Values estimated by a neural network for known or invented materials.

Se40Te35As18W7 glass was studied in ML-r2SCAN with HSE06's shift (remark: a learned potential made the glass; this method failed a lab check), where its estimated Tauc gap equals 0.96 eV. A H interstitial in Ca6Bi2SiSe [P21/c, No. 14] (in the growth that favours it most) was studied in ML-r2SCAN+rVV10 with HSE06 band edges (remark: further charges may be stable), where its formation energy with Fermi level in mid gap equals 0.64 eV. the Nd2Sc2C3 (010) surface [C2/m, No. 12] was studied in ML-r2SCAN meta-GGA, where its work function equals 2.81 eV. Within ML-r2SCAN meta-GGA, Al2WO6 [C2/m] (remark: without LO-TO splitting) is found to have a highest zone-center phonon of 928 cm⁻¹. Within ML-r2SCAN meta-GGA, AgRhF4 [C2/c, No. 15] is found to have a hole mass of 4.6 m_e. H31C30Br2NO7 [P-1, No. 2] was studied in ML-r2SCAN+rVV10, where its hole mass equals 14.6 m_e. Within ML-r2SCAN meta-GGA, SrCa5Sc6Ni11 [Cmmm, No. 65] is found to have a shear modulus of 27.8 GPa. Within ML-r2SCAN+rVV10, the Mg2Be2TeSeS2 (001) surface [Cm, No. 8] is found to have an ionization energy of 6.00 eV. the interface between In (101) and BaWO4 (001) was studied in ML-r2SCAN+rVV10 with HSE06 band edges, where its electron barrier equals 1.84 eV. Sc2NiCu3Ge4 [P-4m2] was studied in ML-r2SCAN meta-GGA, where its formation energy equals -0.41 eV per atom. Within ML-HSE06 hybrid DFT, MgO-Al2O3 glass (32.5 mol% Al2O3, balance MgO) (remark: a learned potential made the glass) is found to have an estimated gap with tail states of 4.70 eV. GdO(SbO3) [P-421m, No. 113] was studied in ML-HSE06 hybrid DFT, where its estimated band gap equals 3.74 eV. Within ML-DFT (PBEsol), the C15 ZrW2 (210) surface is found to have a work function of 4.00 eV. VCrMoSO6 [Cm] was studied in ML-r2SCAN+U and HSE06, where its static dielectric constant equals 10.7. Within ML-r2SCAN+rVV10, Te86Ag10Ge4 glass (remark: a learned potential made the glass) is found to have a formation energy of 0.10 eV/atom. Within ML-DD-RSH-CAM, Hf-site Al in hafnium oxide [P21/c, No. 14] (remark: further charges may be stable) is found to have a transition level above valence band (0/-1) of 1.82 eV. Within ML-r2SCAN with HSE06 band edges, ZrRu on β-Ga2O3(-201) (remark: this method failed a lab check) is found to have an electron barrier of -0.20 eV. Within ML-r2SCAN+rVV10, ZrO2-Nb2O5-Ta2O5-WO3 glass (10.7 mol% WO3, 9.5 mol% Nb2O5 and 8.9 mol% Ta2O5, balance ZrO2) (remark: a learned potential made the glass) is found to have a density of 5.85 g/cm³. Mo2Rh5Pt5 [C2/m, No. 12] was studied in ML-r2SCAN meta-GGA, where its formation energy equals -0.23 eV per atom. LiHg [Pm-3m, No. 221] was studied in ML-r2SCAN meta-GGA, where its bulk modulus equals 37.7 GPa. bilayer Ta2NiSe6 was studied in ML-r2SCAN+rVV10 (remark: this method failed a lab check), where its work of separation equals 0.336 J/m². Within ML-HSE06 hybrid DFT, F-site O in trigonal potassium hexafluorogermanate (remark: further charges may be stable) is found to have a transition level above valence band (+1/0) of 1.83 eV. BaO/B2O3-doped SiO2 glass (20.7 mol% BaO and 3.6 mol% B2O3) was studied in ML-r2SCAN with HSE06's shift (remark: a learned potential made the glass; this method failed a lab check), where its estimated Tauc gap equals 6.45 eV. MgAlBO4 [I-4, No. 82] was studied in ML-r2SCAN meta-GGA, where its mean lattice thermal conductivity with one isotope of each element at 300 K by the Boltzmann equation in r2SCAN equals 23.0 W/(m K). Al0.74B0.26ON0.33 glass was studied in ML-r2SCAN+rVV10 (remark: a learned potential made the glass), where its formation energy equals -2.54 eV/atom. Within ML-HSE06+SOC, the interface of InxGa1−xP (x = 0.3125) with AlAs1−xPx (x = 0.125), coherently strained to (110)-oriented GaAs (remark: this method failed a lab check) is found to have a hole barrier from the first layer into the second of 0.18 eV. P63/mmc CuScO2(11-22) on I-42d CuInSe2(110) was studied in ML-r2SCAN+rVV10 with HSE06 band edges, where its valence offset (film less substrate) equals -0.74 eV. P-site C in InAl2P3 [Cc, No. 9] (in the growth that favours it most) was studied in ML-r2SCAN with HSE06 band edges (remark: further charges may be stable), where its formation energy with Fermi level in mid gap equals 1.58 eV. Rb2BeSe2 [Cmmm, No. 65] was studied in ML-r2SCAN+rVV10 (remark: without LO-TO splitting), where its highest zone-center phonon equals 934 cm⁻¹. Within ML-r2SCAN meta-GGA, the V2AlC–Si (110) interface, with As segregation is found to have an interface energy of 0.48 J/m². the Hf3TiO6 (201) surface [Cmm2, No. 35] was studied in ML-r2SCAN meta-GGA, where its surface energy equals 1.57 J/m². Within ML-r2SCAN+rVV10, H23C15N3O10 [P1, No. 1] (at 300 K) is found to have an isotopically pure lattice thermal conductivity of 1.61 W/(m K).